Estimates from a network trained on simulations

Crystal  Symmetry  System  Theory  C adsorption energy (HSE06+D4) [eV]
Ni2Co2Ta4ThAs  P2_1/m, No. 11  (021)-oriented surface  an ML model of the study of adsorption in HSE06+D4 (starting from r2SCAN+rVV10's structures)  1.05